Estimates, from a fitted model

Columns: ML-estimated band gap [eV]; ML-estimated atomic volume [Å³ per atom]
TlCrSb2O6 2.23 15.0
Fe0.54Pd0.46As2 0.38 16.6
AsO2F 4.76 12.6
Nd(GaS2)3 2.67 22
Fe2Se3O12 2.36 13.6
K5Ti2BiSe6S2 1.51 30
K0.15SrDyAg0.85S3 [Pnma, orthorhombic] 2.60 24
NaAlOs2O6 0.21 10.5